# Values estimated by a neural network for materials that may not exist (not calculations)

Compound	Space group	Theory	Static relative permittivity
Cs6CaO4	P63mc	ML-DFT-r2SCAN	12
ZnNi₃O₄	Cmmm, orthorhombic	ML-DFT-r2SCAN	14
Sr2Cr2TeO10	P-1	ML-r2SCAN+U, with HSE06's ε∞	11
Au₃TlS₂	P3̄m1, trigonal	ML-r2SCAN and r2SCAN+rVV10	14
W₂MnO₆	Cc, monoclinic	ML-r2SCAN+U and PBEsol+U	34
SnCa₄As₄	P2₁2₁2₁, orthorhombic	ML-DFT-r2SCAN	18
K₆Be₃Ga₄O₁₂	Cc, monoclinic	ML-DFT-r2SCAN	9
Cd(H2PSe3)2·H2Se	P-1	ML-r2SCAN and r2SCAN+rVV10	7
MnNa₂F₄	Pbam, orthorhombic	ML-r2SCAN+U and HSE06	7
NbScCa₂O₆	C2/m, monoclinic	ML-DFT-r2SCAN	43
ordered In₀.₂₅Ga₁.₇₅O₃	P1̄, triclinic	ML-DFT-r2SCAN	11
InAgRb₂Br₆	P2₁/c, monoclinic	ML-PBEsol+U	9
ordered MgSe₀.₈S₀.₂	P3m1, trigonal	ML-r2SCAN and r2SCAN+rVV10	7
PtGaMnScSm₂O₉	P2₁/c, monoclinic	ML-r2SCAN+U and HSE06	18
V₄Mn₂Ca₃O₁₄F₂	C2/m, monoclinic	ML-r2SCAN+U and HSE06	11
TcTaS₄	Pm, monoclinic	ML-r2SCAN and r2SCAN+rVV10	14
MoW₃Te₂S₆	P6̄m2, hexagonal	ML-r2SCAN and r2SCAN+rVV10	12
Rb₂AgO₄N	Pca2₁, orthorhombic	ML-r2SCANh	6.2
Al₂CdSeS₃	P1, triclinic	ML-HSEsol	8
Na₂Te₄As₅W₂Au	P3, trigonal	ML-DFT-r2SCAN	15
calcium fluoroberyllate	I4₁/amd, tetragonal	ML-DFT-r2SCAN	5.4
rhodium vanadate	Cmcm, orthorhombic	ML-r2SCAN+U, with HSE06's ε∞	9
DyBi2O4Br	P4/mmm	ML-DFT-r2SCAN	24
Ac3BiSb4Te12	C2/c	ML-DFT-r2SCAN	54
CsSbSe₂	P2₁/c, monoclinic	ML-r2SCAN and r2SCAN+rVV10	16
Ni2ZrSnS6	P21/c	ML-DFT-r2SCAN	22
GaNaSe₂	I4̄2d, tetragonal	ML-r2SCAN and HSE06	8
antimony oxysulfide	R3̄m, rhombohedral	ML-r2SCAN and r2SCAN+rVV10	144
GaTa(PO4)2(SO4)	Cc	ML-DFT-r2SCAN	9
CoSiCl6·4H2O	P21/c	ML-r2SCAN+U+rVV10 and HSE06	5.3
Bi₂Ba₉Te₆	Pmma, orthorhombic	ML-r2SCAN and r2SCAN+rVV10	14
ZrCuSiAs-type FeCaAsF	-	ML-r2SCAN and PBEsol+U	25